Estimates, from a fitted model

For each compound: ML-estimated band-gap energy [electronvolts]; ML-estimated shear modulus [GPa]; ML-estimated thermal conductivity κ [W/(m K)]
Tb4Te3S3.75O0.25 | 1.2 25.4 1.5
AlLuMg6S4Se5 | 3.3 26.1 1.5
Ga₂CuS₃.₁₅Se₀.₃₅ | 2.3 33.8 2.8
Na₂Sn(AuS₂)₂ | 2.6 8.8 1.0
In₂BiS₄ | 1.5 19.3 1.0
K0.99Tl0.01HgSbS3 | 2.1 11.1 0.56
Si₀.₉Pb₀.₁C | 2.1 164 65
CuTiCl₄ [P4̄2c] | 2.0 9.0 0.8
AlBi₂₄O₄₁ | 3.1 29.3 1.1
Ge₀.₇₅Si₀.₂₅O₂ | 5.7 36.4 7.3
AgGa₀.₃In₀.₇Se₂ | 1.4 14.8 0.63
Cd₃Bi₂Br₈O₂ [C2/m] | 2.9 11.7 0.46
Zn₀.₉₂Be₀.₀₈Rh₂O₄ [Fd3̄m] | 2.1 62 9
Sn₀.₃Ge₀.₇Sb₂Te₄ | 0.38 18.9 0.65
Rb₄HgP₁.₄As₀.₆ | 1.3 7.5 0.9
LiGa₀.₆₄In₀.₃₆Te₂ | 1.8 12.2 2.6